Neural-network predictions (not simulated directly):

Q: What does ML-RPBE give for the (100) surface of Ti2Ga3 in Fdd2?
A: The adsorption energy of N by RPBE is -1.41 eV.

Task: estimate the ML model of the study of adsorption in HSE06+D4 (starting from r2SCAN's structures) result for the (001) surface plane of MgCuGa in C2/m.
Answer: adsorption energy of S by HSE06+D4 -1.59 eV

Task: estimate the ML-RPBE result for the (11-21) surface plane of MnCoP in P-62m.
Answer: adsorption energy of N by RPBE -0.32 eV

Q: What does an ML model of the study of adsorption in HSE06+D4 (starting from r2SCAN's structures) give for the (100) surface plane of Ca3Cd2Ga9 in Immm?
A: The adsorption energy of O by HSE06+D4 is -1.26 eV.